Rough figures, taken from calculations and perturbed at random.

Approximate r2SCAN+rVV10 with HSE06 band edges predicts the n-type Schottky barrier height for a ThN(100) contact on SiSe2(010) (remark: this method failed a lab check: a barrier's change between two metals on one substrate) to be -0.05 eV.
The approximate r2SCAN with HSE06 band edges value of the n-type Schottky barrier height for TiAl on β-Ga2O3(010) (remark: this method failed its lab check) is 0.33 eV.
With approximate r2SCAN with HSE06 band edges, the n-type Schottky barrier height for Sc3Si5 on Si(100), with Hf segregated at the interface (remark: this method failed its lab check) is 0.48 eV.
In approximate r2SCAN with HSE06 band edges, the n-type Schottky barrier height associated with Y3Si5 on InAlP2(001) (remark: this method failed a lab check: a barrier's change between two contacts on one III–V crystal; this method failed a lab check: a barrier's change between two nitrides or other such compounds on Si or Ge) is about 0.7 eV.
For the electron injection barrier for a-Y0.7P0.3O1.8 on top of SiGe (remark: a learned potential made the glass; this method failed its lab check), the approximate r2SCAN with hybrid band edges value is about 2.5 eV.
Q: What is the approximate r2SCAN+rVV10 with HSE06 band edges n-type Schottky barrier height for an Ag(111) contact on InF3(0001) (remark: this method failed a lab check: a barrier's change between two metals on one substrate)? A: 1.29 eV.
[approximate r2SCAN+rVV10 with HSE06 band edges] The n-type Schottky barrier height for an Y3Ge4(001) contact on InPO4(011) (remark: this method failed a lab check: a barrier's change between two metals on one substrate) is about 0.76 eV.
What does approximate r2SCAN with HSE06 band edges give for the n-type Schottky barrier height of WSi2 on Si(100), with Zn segregated at the interface (remark: this method failed its lab check)? 0.64 eV.
For the n-type Schottky barrier height for Tb on ZnS(001) (remark: this method failed a lab check: a barrier's change between two contacts on one III–V crystal; this method failed a lab check: a barrier's change between two nitrides or other such compounds on Si or Ge; 4f levels left out), the approximate r2SCAN with HSE06 band edges value is 1.93 eV.
This section concerns P-3m1 Sc2C(10-10) on I4/mmm Ca4Bi2O(001) (remark: this method failed a lab check: a barrier's change between two metals on one substrate), whose n-type Schottky barrier height in approximate r2SCAN+rVV10 with HSE06 band edges is 0.16 eV.
